# A fitted model's guesses for materials that may not exist

[ML-r²SCAN] Ti2ZnSnSe4 [Pmn21]: static permittivity = 24
[ML-r²SCAN+rVV10 with HSE06 band edges] monolayer h-BN on TaC(100) (remark: this method failed a lab check): electron barrier = 2.0 eV